Machine-learning estimates, not calculations

| compound | space group | case | functional | remark | result |
|---|---|---|---|---|---|
| monoclinic Ga2O3 | - | complex of an interstitial Cu atom and As substituting for O at nearest-neighbour separation | estimated HSE06 | - | equilibrium binding energy at mid-gap 0.43 eV |
| silicon | - | Pd on Si's site next to Sn on Si's site | ML-estimated HSE06 | - | binding energy, neutral complex from neutral partners 0.24 eV |
| HfO2 | Pca21 | Mo_Hf-V_Hf complex | surrogate HSE06 | - | complex binding energy, Mo_Hf(+1) + v_Hf(-4) → Mo_Hf–v_Hf(-3) 1.09 eV |
| 4H-SiC | - | first-neighbour pair formed by one Fe atom in an interstitial position and Mg occupying one Si site | surrogate HSE06 | shallow levels aren't counted | +1/0 ionization level above the VBM 0.44 eV |
| cubic BN | - | S_N-Cu_i pair | ML-predicted HSE06 | - | binding energy (positive if they attract) (S_N(+1) + Cu_i(+2) → S_N–Cu_i(+3)) -1.65 eV |
| alpha-Al2O3 | R-3c | first-neighbour pair formed by Cd on the Al sublattice and the S-on-O substitution | estimated HSE06 | - | E_B (neutral) 1.62 eV |
| wurtzite BeO | - | complex of substitutional Zr on the Be site and the vanadium interstitial | surrogate DFT-HSE06 | - | binding energy (positive if they attract) (Zr_Be(0) + vanadium_i(0) → Zr_Be–vanadium_i(0)) 2.47 eV |
| c-In2O3 | - | Se substituting for O next to one Te atom in place of a host O atom | ML-predicted HSE06 | - | binding energy of the 0 complex 0.34 eV |
| ZnTe | F-43m | interstitial arsenic diffusion, zinc-blende, charge +3 | ML-r2SCAN | - | migration barrier 0.91 eV |
| InGaZnO4 | P2/m | Ge on In's site next to interstitial F, an ordered alloy | surrogate HSE06 | - | reaction energy gain for Ge_In(+1) + F_i(0) → Ge_In–F_i(+1) 0.1 eV |
| zircon-type HfSiO4 | - | La_Hf-Co_i complex | ML-estimated HSE06 | - | charge-neutral pair binding energy 5.7 eV |
| TiO2 | P42/mnm | Fe on interstitial sites [+2], rutile | ML-estimated r2SCAN | - | hopping barrier for long-range diffusion 1.45 eV |